Estimates, from a fitted model

For each compound: ML-estimated lattice constant a [Å]; ML-estimated formation enthalpy [eV/atom]; ML-estimated bulk modulus [GPa]; ML-estimated atomic volume [Å³]; ML-estimated thermal conductivity [W m⁻¹ K⁻¹]
Mg3GaFe4Te12 (Im-3, No. 204) 9.80 -0.41 50 25.9 0.98
P4S15Sn9 (R3m, No. 160) 8.98 -0.39 23 24.5 0.90
YCo3.7Cu0.3B (P6/mmm) 5.156 -0.33 170 12.48 18.4
MoC0.95Si0.05 (P-6m2) 2.960 -0.21 340 10.47 74
CuTi(SiO3)3 (P-6c2) 7.38 -2.8 120 12.11 3.27
Yb2RuO2 (I4/mmm, No. 139) 4.160 -2.5 140 14.54 2.79
Pr0.9Tb0.1H0.92I2 (P63/mmc, No. 194) 4.998 -1.5 28 29.6 1.51
CaSm2PdO5 (P4/mbm) 6.91 -3.0 140 13.40 2.24
NaNdZnBr6 (P-31c, No. 163) 8.55 -1.8 18 31.1 0.58
CsMnAlF6 (P321, No. 150) 8.72 -3.4 48 15.26 1.55
Pb0.7Bi1.3Pd (I4/mcm, No. 140) 7.55 -0.24 64 24.4 14.5
Fe3Pb2S2 (R-3m, No. 166) 5.519 -0.29 57 18.29 1.80
ZnGaSP (R3m, No. 160) 3.867 -0.77 80 20.1 14.9
La3AlFeS7 (P63, No. 173) 10.31 -2.0 62 22.5 1.30
Hg5AlInTe8 (F-43m, No. 216) 8.68 -0.29 35 32.6 0.56
GdNi2.53B0.47 (R-3m, No. 166) 5.675 -0.45 130 13.99 15.2